Estimates, from a fitted model

Columns: ML-estimated enthalpy of formation [eV/atom]; ML-estimated atomic volume [Å³ per atom]
Th4Pb: -0.27 31.5
ThGe2: -0.62 22.9
NpCo5 (F-43m, no. 216): -0.10 13.49
CaO4U: -3.44 13.30
UHF2: -2.75 12.64
PuSiO4: -3.34 12.43
UPN2 (Pnma): -1.25 13.06
U2TiIn: -0.16 22.3